Estimates, from a fitted model

For each compound: ML-estimated zero-frequency dielectric constant; ML-estimated hardness [GPa]; ML-estimated bulk modulus [GPa]
NdP$_{0.95}$As$_{0.05}$S$_4$ | 10.8 2.3 43
BaMgSe2O8 (R-3) | 8.4 3.2 50
TiSrTeO$_6$ | 14.5 4.8 100
Ca$_2$Rb$_2$C$_3$O$_9$ | 6.9 2.8 48
Ni$_{0.95}$Fe$_{0.05}$O (nickel iron oxide) | 12.7 5.9 190
Ga0.7Al0.3CO3 | 7.7 6.5 100
AgTa0.38Nb0.62O3 | 382 5.3 150
zinc-blende CuF | 7.9 1.2 63
Sr$_2$MgGe$_2$O$_{6.3}$S$_{0.7}$ | 8.7 4.7 79
MnSrIrO$_6$ (manganese strontium iridium oxide) | 15.3 5.2 90
Sr$_5$Ta$_{1.99}$Nb$_{2.01}$O$_{15}$ (strontium tantalum niobium oxide) | 35.3 7.5 130
Ba$_{0.872}$Ca$_{0.983}$Sr$_{0.147}$Si$_{0.2}$C$_{1.8}$O$_6$ | 8.9 3.5 64
SrAg$_2$O$_2$ (strontium silver oxide) | 14.1 2.5 77
ErSr$_4$B$_3$O$_{10}$ | 10.5 5.8 80
CaV$_{12}$CrO$_{30}$ (calcium vanadium chromium oxide) | 13.3 6.1 76
AgNiLaSF$_4$ | 13.1 2.4 71
Ba2Nd2La2Ga2O11 | 24.2 7.5 130
YH5Te2O8 (P212121) | 10.4 2.9 33
Ba5V2Ta2O15 | 16.8 5.3 77
Ag$_{0.99}$Ni$_{0.04}$Ti$_{0.96}$O$_2$ (silver nickel titanium oxide) | 25.4 5.6 140
Ba2DyTa0.25Nb0.75Ce0.018O6.04 | 39.5 7.4 150
BaHf$_{0.72}$O$_3$Ti$_{0.28}$ | 53 11 160
Rb$_2$CS$_3$ | 6.6 0.76 14
CrP$_2$O$_8$ | 7.4 5.4 33